At the ML-r²SCAN level, the (001) facet of orthorhombic CdTi2O5 in Cmcm (from the bulk band edges) shows a VBM depth below vacuum of 6.20 eV. At the ML-r²SCAN level, the (001) surface of VGeN3 in Pnma shows a surface energy γ of 0.49 J/m². At the ML-r²SCAN level, Be2SnS4 in I-4 (temperature: 300) shows an average lattice thermal conductivity κ_L at 300 K without isotope scattering (Boltzmann transport equation, r2SCAN) of 15.3 W/(m K). According to ML-r2SCAN+rVV10, MgSiS3 in R3m has a predicted E_gap of 1.27 eV. At the ML-r²SCAN level, monoclinic Zn2PN3 in P21 (at 300 K) shows a lattice thermal conductivity κ_l in the absence of isotopic disorder of 27.9 W/(m K). At the ML-r²SCAN level, Ti and Be on each other's sites in monoclinic Ti4Be5Si3 in Pm (charge: 0) shows a formation energy of a close antisite pair of 2.80 eV. According to ML-HSE06, the (010) facet of orthorhombic Zn4Se3S in Pmn21 (from the bulk band edges) has a VBM depth below vacuum of 6.37 eV. According to ML-r²SCAN, orthorhombic Cu5AgSb7Au11 in Pnma has a modulus of rigidity of 21.8 GPa. At the ML-r²SCAN level, the (10-14) surface of CsErS2 in R-3m (remark: 4f levels left out) shows a VBM depth below vacuum of 4.48 eV. According to ML-r2SCAN+rVV10, monoclinic PdSnSe4 in P2/m has a modulus of rigidity of 22.9 GPa. According to ML-r2SCAN+rVV10, Pt2Ge3(100) on MgB7(011) (remark: this method failed a lab check) has a work of separation of 2.76 J/m². At the ML-r²SCAN level, orthorhombic AgZn5Al2 in Pbam shows a predicted E_gap of 0.00 eV. At the ML-r²SCAN level, a TiB2/Si(111) stack, with Ag segregated at the interface shows an energy per unit interface area of 2.05 J/m². According to ML-r2SCAN+rVV10, TaP(103) on tetragonal BaTiO3(100) (remark: this method failed a lab check) has a work of separation of 1.06 J/m². At the ML-r2SCAN+rVV10 with HSE06 band edges level, a film of Mo(100) on Ca3GeO(121) (remark: this method failed a lab check) shows an n-type Schottky barrier of 0.65 eV. At the ML-r²SCAN level, a neutral carbon vacancy in trigonal TiTaInC in P-3m1 (C-rich) shows a defect formation enthalpy ΔH_f of 3.32 eV. At the ML-r2SCAN+rVV10 level, a Cu3Au(111) coating on ZnTiO3(0001) (remark: this method failed a lab check) shows a work of separation of 1.08 J/m². At the ML-r2SCAN+rVV10 level, the (10-1) facet of monoclinic Ba2SnTe2S2 in P21/m (from the bulk band edges) shows a VBM depth below vacuum of 4.25 eV. According to ML-r2SCAN+U, Ag3ScRu2(SO4)6 in C2 has an enthalpy of formation of -1.46 eV/atom. According to ML-r²SCAN, cubic Cu6AgTaSe8 in F-43m has a compression modulus of 44.5 GPa. According to ML-r2SCAN with HSE06 band edges, a TaV2/β-Ga2O3(100) stack (remark: this method failed a lab check) has an n-type Schottky barrier of 0.24 eV. According to ML-r²SCAN, a film of crystalline Ba3Cr on ZrO2 (remark: a learned potential made the glass; this method failed a lab check) has an EWF of 3.53 eV. According to ML-HSE06 with spin-orbit coupling, orthorhombic CdAlSbTe in Pca21 has a predicted E_gap of 1.66 eV. At the ML-HSE06 level, the (110) facet of cubic Sm3Cu3Sb4 in I-43d (from the bulk band edges) (remark: 4f levels left out) shows a VBM depth below vacuum of 4.62 eV. At the ML-r²SCAN level, tetragonal La4ZrTi3Ni15Os in P4mm shows a predicted E_gap of 0.00 eV. At the ML-r2SCAN+D3 level, amorphous Ge27Si13Te48S12 (remark: a learned potential made the glass) shows a predicted gap without tail states of 1.18 eV. At the ML-r²SCAN level, melt-quenched amorphous As24Se36La40 (remark: a learned potential made the glass) shows an ε_s of 23.6. At the ML-r2SCAN+rVV10 level, orthorhombic SrMg2Se4 in Immm shows an enthalpy of formation of -1.42 eV/atom. At the ML-r2SCAN+rVV10 level, monoclinic Ca4LaBiTa2O12 in P21 (remark: without LO-TO splitting) shows a highest optical phonon frequency at Γ of 775 cm⁻¹. According to ML-PBEsol, the (131) surface of CdSc2O3F in Cmcm has a surface energy γ of 0.72 J/m². At the ML-RPBE level, the (041) facet of orthorhombic SrCa3O4 in Cmmm shows an E_ads(H) from RPBE of 0.98 eV. At the ML-r2SCAN with HSE06's shift level, melt-quenched amorphous Si0.66La0.2Zr0.14O0.568N0.888 (remark: a learned potential made the glass; this method failed a lab check) shows a predicted Tauc gap energy E_T of 3.73 eV.